Properties predicted by machine learning for materials that may not exist:

Dy3SbTe3 (space group P63/m, #176)
functional: ML-r2SCAN+rVV10
remark: 4f levels left out
predicted band-gap deformation potential dE_g/d ln V: 2.87 eV